{"compound": "cubic ZrIr3(100)/orthorhombic Sr3As4(010) contact", "method": "ML-r2SCAN+rVV10 with HSE06 band edges", "remark": "this method failed a lab check", "n-type Schottky barrier [eV]": 0.49}
{"compound": "cubic TiN(100)/monoclinic LaNbO4(010) contact", "method": "ML-r2SCAN+rVV10 with HSE06 band edges", "remark": "this method failed a lab check", "n-type Schottky barrier [eV]": 0.41}
{"compound": "cubic LaNi2(110)/GaSe(0001) [P6_3/mmc] contact", "method": "ML-r2SCAN+rVV10 with HSE06 band edges", "remark": "this method failed a lab check", "n-type Schottky barrier [eV]": 0.65}
{"compound": "trigonal Ag2F(10-10)/cubic HfO2(111) contact", "method": "ML-r2SCAN+rVV10 with HSE06 band edges", "remark": "this method failed a lab check", "n-type Schottky barrier [eV]": 2.96}